Estimates, from a fitted model

# ML-estimated band gap energy [eV]; ML-estimated mean atomic volume [Å³]
PrAg1.75Sb5.75Se6.6S4.4: 1.1, 25
Ba<sub>0.24</sub>Ca<sub>2.76</sub>Mn<sub>2</sub>O<sub>7</sub>: 1.4, 11.4
Al<sub>0.04</sub>Ga<sub>2.96</sub>Fe (No. 136): 0.42, 16.1
In<sub>4</sub>S<sub>0.45</sub>Se<sub>2.55</sub>: 0.72, 27
Dy<sub>1.1</sub>Sb<sub>0.9</sub>Te<sub>2</sub>S: 0.51, 29
CaVZnO<sub>4</sub>F: 3.2, 12.4
Cs<sub>2</sub>CaS<sub>2</sub>(H<sub>2</sub>O)<sub>2</sub>: 4.2, 19.5
Ta<sub>2</sub>Tl<sub>4</sub>Te<sub>11</sub> (No. 2): 0.49, 33
Ge<sub>0.97</sub>Cr<sub>0.03</sub>Te: 0.65, 27
InOCl: 4.1, 19.0
YMg<sub>2</sub>Sb<sub>2</sub>: 0.76, 28
Au0.5B0.5VO4 (I41/amd): 2.1, 13.1
RbSnBr2F: 3.0, 31
AgSb<sub>0.9</sub>Bi<sub>0.1</sub>S<sub>2</sub>: 1.6, 23
TbFeS<sub>2.55</sub>O<sub>0.45</sub>: 1.0, 18.6
CsZr0.17W1.83O6: 3.3, 15.9
AlAs<sub>0.55</sub>Sb<sub>0.45</sub>: 1.7, 25
KGaSn2S6: 2.6, 26
Al<sub>2</sub>Se<sub>2</sub>O<sub>7</sub>: 5.4, 12.7
K2ZrSi6O15 (P-1): 6.6, 14.3
NaRu<sub>2</sub>BiO<sub>6</sub> (No. 99): 0.35, 11.9
TlZnInSe<sub>3</sub>: 1.9, 27
SrNaP3O9: 7.6, 13.1
Mg<sub>3</sub>Sb<sub>0.8</sub>Bi<sub>1.2</sub>: 0.16, 27
Li<sub>2</sub>CrFeF<sub>7</sub> (No. 74): 3.4, 11.1
AlGaSeSn: 1.2, 26
Na<sub>2.91</sub>Li<sub>0.09</sub>BN<sub>2</sub>: 2.9, 13.8
Ge0.15Pb0.85S: 1.2, 26
SrTa<sub>2</sub>Al<sub>2</sub>O<sub>9</sub>: 4.6, 13.2
Cs<sub>2</sub>Li<sub>2</sub>TiS<sub>4</sub> (No. 132): 3.1, 27
SnTa<sub>2</sub>S<sub>6</sub> (No. 146): 1.0, 21
MgCd2S3: 3.2, 24